K3CuH4 (space group I-42m) by ML-HSE06 => estimated direct gap E_g^dir 3.58 eV
ZnMnIn4O8 (space group F-43m) by ML-r2SCAN+U => estimated direct gap E_g^dir 0.92 eV
Ba2Ca4Mn3O12 (space group P2_1) by ML-r2SCAN => estimated direct gap E_g^dir 2.01 eV
Rb3Tl3Pd2Cl12 (space group C2/m) by ML-r2SCAN+U => estimated direct gap E_g^dir 1.48 eV
Li2CaUSe4 (space group P2/m) by ML-HSE06 => estimated direct gap E_g^dir 2.12 eV
C14H15BrN2O4 (space group P2_1) by ML-HSE06 => estimated direct gap E_g^dir 4.31 eV
ScIn5P6 (space group Cm) by ML-r2SCAN => estimated direct gap E_g^dir 1.47 eV
TiB4Se2N4 (space group P-1) by ML-r2SCANh => estimated direct gap E_g^dir 1.22 eV
GaAs2 (space group Pna2_1) by ML-r2SCANh => estimated direct gap E_g^dir 1.71 eV
Ta2FeNiIn2 (space group I-42d) by ML-HSE06 => estimated direct gap E_g^dir 0.83 eV
YbMg8V3O12 (space group P-3m1) by ML-HSE06 => estimated direct gap E_g^dir 2.32 eV
C16H6MnN8 (space group P-1) by ML-HSE06 => estimated direct gap E_g^dir 2.88 eV
GeS (space group Cmcm) by ML-rev-vdW-DF2 => estimated direct gap E_g^dir 0.45 eV
GaCrN2 (space group P2/m) by ML-r2SCAN => estimated direct gap E_g^dir 1.27 eV
PdBeS2 (space group Pna2_1) by ML-r2SCAN => estimated direct gap E_g^dir 1.17 eV
Ge5Te4SeS (space group P1) by ML-optB86b-vdW => estimated direct gap E_g^dir 0.49 eV
BiAl2O4(ONa) (space group P3_1) by ML-HSE06 => estimated direct gap E_g^dir 4.98 eV
Be15VS16 (space group R3m) by ML-r2SCAN => estimated direct gap E_g^dir 1.36 eV
YBiAs3P3O18 (space group P-1) by ML-r2SCAN => estimated direct gap E_g^dir 4.39 eV
BSbTe3 (space group P-31m) by ML-r2SCAN+rVV10 => estimated direct gap E_g^dir 0.85 eV
Pb2HfO4 (space group Pbam) by ML-r2SCAN => estimated direct gap E_g^dir 2.44 eV
Rb2Ni(SO4)2·6H2O Tutton salt by ML-r2SCAN+U => estimated direct gap E_g^dir 5.05 eV
Gd3GeO6 (space group R3) by ML-r2SCAN+U => estimated direct gap E_g^dir 3.14 eV
BaRa2CaSnSeS4 (space group Cmc2_1) by ML-r2SCAN+rVV10 => estimated direct gap E_g^dir 1.55 eV